Values estimated by a neural network for real and hypothetical materials (not first-principles results).

Ba16TiSn7S32 (P1) | ML-r2SCAN meta-GGA | optical dielectric constant calculated with r2SCAN: 4.94
Cs₂ZnPdF₆ (Fm-3m, cubic) | ML-HSE06 hybrid DFT | ε∞: 2.79
NaSb5Te8 (P2/m) | ML-r2SCAN and r2SCAN+rVV10 | ε∞: 26.1
Ca₂TiO₄ (Pnma, orthorhombic) | ML-r2SCAN and r2SCAN+rVV10 | ε∞: 3.26
Y₄N₂Te₃ (Pnma, orthorhombic) | ML-HSE06 hybrid DFT | ε∞: 7.55
Mg2MnAl2ZnO7 (Fd-3m) | ML-HSE06 hybrid DFT | ε∞: 3.21
Ra₂(SbF₄)F₃ (P2₁/c, monoclinic) | ML-r2SCAN meta-GGA | optical dielectric constant calculated with r2SCAN: 2.62
YAgSe₂ (P-3m1, trigonal) | ML-r2SCAN meta-GGA | optical dielectric constant calculated with r2SCAN: 8.3
Cs₂Tl₈ScAl₉Ge₁₀O₄₀ (P-4, tetragonal) | ML-HSE06 hybrid DFT | ε∞: 2.87
Tl₃La₂YS₆ (C2/m, monoclinic) | ML-r2SCAN and r2SCAN+rVV10 | ε∞: 6.46
Ba₂Zr₂Mn₃Pb₃S₆O₉ (P2₁/c, monoclinic) | ML-r2SCAN meta-GGA | optical dielectric constant calculated with r2SCAN: 5.94
Sr₂CoO₃F (P2₁/m, monoclinic) | ML-r2SCAN+U and HSE06 | ε∞: 4.03
CsV₃O₈ (C2/c, monoclinic) | ML-r2SCAN meta-GGA | ε∞: 3.90
BaSrYNbO₆ (P2₁, monoclinic) | ML-r2SCAN meta-GGA | optical dielectric constant calculated with r2SCAN: 4.34
BiY₃O₆ (P2₁/c, monoclinic) | ML-r2SCAN meta-GGA | ε∞: 4.62
KInMo₂O₈ (P-6, hexagonal) | ML-r2SCAN+U and HSE06 | ε∞: 3.01
Pb2SeO3 (P21/c) | ML-r2SCAN meta-GGA | optical dielectric constant calculated with r2SCAN: 5.44
In₃CrO₆ (R-3, rhombohedral) | ML-HSE06 hybrid DFT | ε∞: 4.22
IrGe₂AsSe₂ (I-4m2, tetragonal) | ML-r2SCAN and r2SCAN+rVV10 | ε∞: 16.6
BiSeBr (Pnma, orthorhombic) | ML-r2SCAN meta-GGA | optical dielectric constant calculated with r2SCAN: 8.2
Ba₂LuAg₅S₆ (C2/m, monoclinic) | ML-r2SCAN meta-GGA | ε∞: 6.44
TiSn₆O₈ (F-43m, cubic) | ML-r2SCAN meta-GGA | optical dielectric constant calculated with r2SCAN: 5.34
PdSi₃P₄ (I-42m, tetragonal) | ML-r2SCAN meta-GGA | ε∞: 17.3
PuGeO₄ (I4₁/a, tetragonal) | ML-r2SCAN meta-GGA | ε∞: 5.16
SrCa₂FeH₈ (P-3m1, trigonal) | ML-r2SCAN meta-GGA | ε∞: 4.11
Fr₂CsSc₃F₁₂ (C2/m, monoclinic) | ML-HSE06 hybrid DFT | ε∞: 2.21
HgCdSi₂P₄ (P1, triclinic) | ML-r2SCAN meta-GGA | optical dielectric constant calculated with r2SCAN: 10.6
C₄H₁₄N₁₆O₂ (P-1, triclinic) | ML-r2SCAN meta-GGA | optical dielectric constant calculated with r2SCAN: 2.78
BiAl₂S₄ (P4/nnc, tetragonal) | ML-r2SCAN meta-GGA | ε∞: 5.76
NaCaMgSiN₃ (C2/m, monoclinic) | ML-r2SCAN meta-GGA | ε∞: 4.30
TlF₃ (C2/m, monoclinic) | ML-r2SCAN meta-GGA | optical dielectric constant calculated with r2SCAN: 2.96
BiCrO₃ (Pmc2₁, orthorhombic) | ML-r2SCAN meta-GGA | ε∞: 6.67